Machine-learning estimates, not calculations

| Formula | Functional | Remark | Result |
|---|---|---|---|
| P-3m1 PtS2(0001) covered by I4/mcm Hf2Ge(112) | ML-estimated r2SCAN+rVV10 | this method failed a lab check: work of separation | work of interfacial separation 2.47 J m⁻² |
| P-62m Pt2Ge(10-10) on I41/amd TiO2(101) | ML-estimated r2SCAN+rVV10 | this method failed a lab check: work of separation | work of interfacial separation 0.73 J m⁻² |
| Cr(110) on SiC(110) (zinc blende structure) | ML-estimated r2SCAN+rVV10 | this method failed its lab check | work of separation (WoS) 3.85 J m⁻² |
| Fd-3m Ge(111) covered by Fd-3m NdMg2(111) | ML-estimated r2SCAN+rVV10 | this method failed a lab check: work of separation | work of interfacial separation 2.39 J m⁻² |
| Cmcm Ta3N5(001) on C2221 Y3TaO7(100) | ML-estimated r2SCAN+rVV10 | - | work of interfacial separation 1.78 J m⁻² |
| P-62m Pd2Ge(10-10) on I4/m Ti5Se4(100) | ML-estimated r2SCAN+rVV10 | - | work of interfacial separation 1.34 J m⁻² |
| Fd-3m HfW2(111) covered by P63/mmc Mg(0001) | ML-estimated r2SCAN+rVV10 | - | work of interfacial separation 3.66 J m⁻² |
| P6/mmm ThIr5(11-21) covered by P63/mmc ZrNi3(10-10) | ML-estimated r2SCAN+rVV10 | - | work of interfacial separation 4.58 J m⁻² |
| I4/mcm CuAl2(101) covered by Fm-3m Rh(110) | ML-estimated r2SCAN+rVV10 | - | work of interfacial separation 4.97 J m⁻² |
| P4/mmm MnIr(110) covered by Pm-3m RuAl(100) | ML-estimated r2SCAN+rVV10 | - | work of interfacial separation 5.35 J m⁻² |
| P-31m CaSb2O6(10-12) on I41/a CaZnF4(001) | ML-estimated r2SCAN+rVV10 | - | work of interfacial separation 1.31 J m⁻² |
| Pnma Nd2S3(101) covered by Fm-3m LaS(100) | ML-estimated r2SCAN+rVV10 | this method failed a lab check: work of separation | work of interfacial separation 0.98 J m⁻² |
| I4/mcm Ta2Si(101) covered by P4/mbm Hf3Si2(100) | ML-estimated r2SCAN+rVV10 | - | work of interfacial separation 3.76 J m⁻² |
| Pnnm In4Te3(010) covered by Immm Ti3B4(001) | ML-estimated r2SCAN+rVV10 | this method failed a lab check: work of separation | work of interfacial separation 1.07 J m⁻² |
| LaInO3(010) (orthorhombic perovskite structure)–Ni(001) interface | ML-estimated r2SCAN+rVV10 | this method failed a lab check: a work of adhesion's change between two substrates | work of separation (WoS) 2.49 J m⁻² |
| P63/mmc Ru(10-11) covered by Pbcn W2C(010) | ML-estimated r2SCAN+rVV10 | - | work of interfacial separation 5.55 J m⁻² |
| I-42d CdSiAs2(110) covered by P-4m2 AlGaAs2(112) [zincblende (110)] | ML-estimated r2SCAN+rVV10 | - | work of interfacial separation 1.62 J m⁻² |
| P-6m2 WC(10-10) covered by P4/mbm Nb3Si2(110) | ML-estimated r2SCAN+rVV10 | - | work of interfacial separation 4.78 J m⁻² |
| Pm-3m BaSnO3(100) covered by Pm-3n Nb3Te(100) | ML-estimated r2SCAN+rVV10 | this method failed a lab check: work of separation | work of interfacial separation 3.04 J m⁻² |
| Fd-3m ScNi2(111) on Pm-3m ZrRu(111) | ML-estimated r2SCAN+rVV10 | - | work of interfacial separation 5.25 J m⁻² |
| C2/m SrBi2O4(100) covered by P2/c ScNbO4(11-1) | ML-estimated r2SCAN+rVV10 | - | work of interfacial separation 0.46 J m⁻² |
| P42/mnm MoO2(100) on P63/mmc Zr(0001) | ML-estimated r2SCAN+rVV10 | - | work of interfacial separation 3.96 J m⁻² |
| I4/mmm Ba2ZrO4(001) covered by C2/m BiS2(10-1) | ML-estimated r2SCAN+rVV10 | - | work of interfacial separation 0.86 J m⁻² |
| Fm-3m MnSe(100) covered by Fd-3m Ge(100) | ML-estimated r2SCAN+rVV10 | - | work of interfacial separation 0.97 J m⁻² |